Machine-learning estimates, not calculations

Crystal  Method  Remark  Work of separation [J/m²]
Sr$_2$TiO$_4$(001) (I4/mmm) covered by NbN(10-12) (P-6m2)  ML-r²SCAN+rVV10  this method failed a lab check: work of separation  1.85
RuAl(110) deposited on ThO$_2$(111) (fluorite structure)  ML-r²SCAN+rVV10  this method failed a lab check: a work of adhesion's change between two substrates  1.27
BN(110) (F-43m) covered by Pt$_2$Si(100) (I4/mmm)  ML-r²SCAN+rVV10  this method failed a lab check: work of separation  1
I4/mmm ZrAl3(101) on I4/mcm CuAl2(211)  ML-r²SCAN+rVV10  -  2.62
Ru$_2$Si(001) (Pnma) covered by TaC(100) (Fm-3m)  ML-r²SCAN+rVV10  -  2.87
ZrSiSe(001) (P4/nmm) covered by W(110) (Im-3m)  ML-r²SCAN+rVV10  -  1.81
Pmmn Ag3Sn(001) on Imma BaAg2(112)  ML-r²SCAN+rVV10  -  1.5
P21/m In6S7(001) on C2/m Sb2AsS2(20-1)  ML-r²SCAN+rVV10  -  0.28
BP(110) (F-43m) covered by Mo$_2$N(101) (I4$_1$/amd)  ML-r²SCAN+rVV10  this method failed a lab check: work of separation  3.75
CuAl(10-1) (C2/m) covered by NbRu(111) (P4/mmm)  ML-r²SCAN+rVV10  -  4.46
P6/mmm YB2(11-20) on Fm-3m HgF2(100)  ML-r²SCAN+rVV10  this method failed a lab check: work of separation  4.17
Ce(001) deposited on CaWO$_4$(112) (scheelite structure)  ML-r²SCAN+rVV10  this method failed a lab check: a work of adhesion's change between two substrates  1.5
SiS$_2$(100) (Ibam) covered by ScRh$_3$(111) (Pm-3m)  ML-r²SCAN+rVV10  this method failed a lab check: work of separation  2.18
IrO$_2$(100) (P4$_2$/mnm) covered by Ti$_3$B$_4$(001) (Immm)  ML-r²SCAN+rVV10  -  5.5
Ta(100) (Im-3m) covered by Li(100) (Im-3m)  ML-r²SCAN+rVV10  -  1.84
I41/amd ThCl4(001) on F-43m TiNiSn(100)  ML-r²SCAN+rVV10  -  0.81
Ca$_2$Ta$_2$O$_7$(110) (Fd-3m) covered by HfO$_2$(100) (P4$_2$/nmc)  ML-r²SCAN+rVV10  -  1.88
LaRh$_2$(111) (Fd-3m) covered by Fe(111) (Im-3m)  ML-r²SCAN+rVV10  -  2.77
Ce(001) deposited on AlN(11−20) (wurtzite structure)  ML-r²SCAN+rVV10  this method failed its lab check  2.17
Nb$_5$Te$_4$(110) (I4/m) covered by Ti$_3$Al(10-10) (P6$_3$/mmc)  ML-r²SCAN+rVV10  -  2.45
Ti$_3$AlN(110) (Pm-3m) covered by Ag$_2$F(01-11) (P-3m1)  ML-r²SCAN+rVV10  -  3.83
InAs(100) (F-43m) covered by BaPbO$_3$(001) (Imma)  ML-r²SCAN+rVV10  -  1.51
TbN(100) (Fm-3m) covered by Ti$_2$AlN(0001) (P6$_3$/mmc)  ML-r²SCAN+rVV10  this method failed a lab check: work of separation  3.54
Te(10-10) (P3$_1$21) covered by SrSnO$_3$(010) (Pnma)  ML-r²SCAN+rVV10  -  0.61